formula	symmetry	system	method	remark	result
ScAlO$_3$ (scandium aluminate)	R3m, no. 160	(11$\bar{2}$0) surface plane, from the bulk band edges	ML-HSE06	-	valence band maximum below the vacuum level 7.4 eV
Ta$_8$GaCuO$_{16}$ (100)	F$\bar{4}$3m, no. 216	-	ML-r²SCAN	-	work function Φ 4.2 eV
junction between Hg$_{0.5625}$Zn$_{0.4375}$S$_{0.6875}$Te$_{0.3125}$ and In$_{0.4375}$Ga$_{0.5625}$As$_{0.25}$P$_{0.75}$, (001) orientation, at the in-plane lattice constant of InP	-	-	ML-HSE06 with spin–orbit coupling	this method failed a lab check	band offset CBM(second layer) − CBM(first layer) 0.6 eV
Pm-3m CuAu3(100) on P42/mnm ZnSb2O6(100)	-	-	ML-r²SCAN+rVV10 with HSE06 band edges	this method failed a lab check	n-SBH -0.1 eV
double-layer AlBr$_2$	-	-	ML-r²SCAN+rVV10	this method failed a lab check	ideal work of separation 0.16 J/m^2
amorphous Si88Y12 oxynitride with 32% N	-	-	ML-r²SCAN with HSE06's shift	a learned potential made the glass; this method failed a lab check	estimated Tauc band gap 5.1 eV
La$_4$MnOSe$_6$	P6$_3$mc, no. 186	temperature: 300 K	ML-r²SCAN	-	isotopically pure lattice thermal conductivity 0.6 W/(m K)
Mg8Rh2Au	C2/m	-	ML-r²SCAN	-	ω$_p$ 5.0 eV